Estimates from a network trained on simulations for known or invented materials (not simulated directly)

## amorphous Y66Al34 oxynitride with 15% N
ML-r2SCAN+rVV10 results
remark: a learned potential made the glass
density: 4.55 g/cm³

## 32.3Al₂O₃-37.6SiO₂-18Y₂O₃-12HfO₂ glass (mol%)
ML-r2SCAN+rVV10 results
remark: a learned potential made the glass
density: 4.07 g/cm³

## Mo₂₈B₅₂Co₁₅Zr₅ glass
ML-r2SCAN meta-GGA results
remark: a learned potential made the glass
density: 7.63 g/cm³

## Si₁₁Ge₇As₈₂ glass
ML-r2SCAN+rVV10 results
remark: a learned potential made the glass
density: 4.52 g/cm³